# Approximate values from a learned model (not first-principles results)

At the ML-r²SCAN+rVV10 level, Td-WTe2/single-layer MoTe2 shows an unrelaxed W_sep of 0.3 J/m2.
According to ML-r2SCAN, Sr2Rh5B4 (Fmmm) has an ωp of 3.3 eV.
At the ML-r²SCAN+rVV10 with HSE06 band edges level, W(100)/single-layer arsenene (remark: this method failed a lab check) shows a ΦBn of 1.2 eV.
At the ML-r2SCAN level, BiMg2VO6 (Cmcm) shows a mh of 3.2 m₀.
At the ML-r²SCAN+rVV10 with HSE06 band edges level, a missing Cd atom (v_{Cd}) in MgCd2Se3 (Imm2) (at the allowed chemical potentials that minimize its formation energy) (remark: further charges may be stable) shows an E_form (EF at midgap) of 1.9 eV.
According to ML-r²SCAN+rVV10 with HSE06 band edges, rhombohedral ZnSnF6(01-12) on orthorhombic SrCaSi(001) has a valence band lineup (ZnSnF6 measured from SrCaSi) of -5.6 eV.
At the ML-r2SCAN level, YWN3 (R3c) shows an effective mass of electrons of 0.8 m₀.
At the ML-HSE06 with spin–orbit coupling level, the junction between Al0.4375Ga0.5625As and AlAs0.875P0.125, (110) orientation, at the in-plane lattice constant of Ge0.9Sn0.1 (remark: this method failed a lab check) shows a conduction band lineup (AlAs0.875P0.125 measured from Al0.4375Ga0.5625As) of -0.1 eV.
According to ML-r2SCAN, the (201) surface of FeNi2Si3 (P212121) has an E_vac − EF of 4.9 eV.
At the ML-r²SCAN+rVV10 level, amorphous 53.5Al2O3-33.1ZrO2-9.4GeO2-3.9Nb2O5 (mol%) (remark: a learned potential made the glass) shows a volumetric mass density of 4.0 g/cc.
At the ML-r²SCAN+rVV10 with HSE06 band edges level, Pbcn W2C(010) on Fm-3m MgO(100) (remark: this method failed a lab check) shows a ΦBn of 2.6 eV.
At the ML-r²SCAN+rVV10 with HSE06 band edges level, tetragonal ZrO2(100) on cubic SrN2O6(100) shows a valence band lineup (ZrO2 measured from SrN2O6) of 1.6 eV.
According to ML-r²SCAN+rVV10 with HSE06 band edges, tetragonal Cu2HgGeS4(110) covered by hexagonal ZrNi3(10-10) (remark: this method failed a lab check) has a ΦBn of 0.3 eV.
According to ML-r2SCAN, a neutral missing Ni atom (v_{Ni}) in Hf6NiSb2 (P-62m) (nickel-rich environment) has an E_form of 2.1 eV.
According to ML-r²SCAN and r²SCAN+rVV10, In4Ga2Pb3Se6S6 (P1) has an εs of 27.
At the ML-r2SCAN level, Bi2Ti3(AsO4)6 (R3) shows a mh of 10 m₀.
According to ML-r2SCAN, RhSb on GaN(10-10) has an interfacial energy of 1.8 J/m2.
At the ML-r2SCAN level, Fe3Mg on amorphous SiO2 (remark: a learned potential made the glass; this method failed a lab check) shows an effective work function (EWF) of 3.5 eV.
At the ML-r²SCAN+rVV10 level, HgMoH23C21O14 (P-1) shows an effective mass of electrons of 9 m₀.
According to ML-r2SCAN, the (110) surface of PdCu (P4/mmm) has an E_vac − EF of 4.9 eV.
At the ML-r²SCAN+rVV10 with HSE06 band edges level, perovskite YScO3(110) covered by fcc Ag(100) (remark: this method failed a lab check) shows a ΦBn of 3.3 eV.
At the ML-r2SCAN level, the dilute limit of Pd doping in Ga (Im-3m) shows a solution enthalpy referenced to the pure solute element of -1.0 eV.
At the ML-r²SCAN with hybrid band edges level, the single-layer WSe2–amorphous Ge0.9Ti0.1O1.71N0.19 interface (remark: a learned potential made the glass; this method failed a lab check) shows a CBO (Ge0.9Ti0.1O1.71N0.19 relative to WSe2) of 0.0 eV.
According to ML-HSE06, a N atom occupying an O lattice site (N_{O}) in La2W2O9 (P-1) (remark: further charges may be stable) has a (0/+) charge transition level above the VBM of 1.9 eV.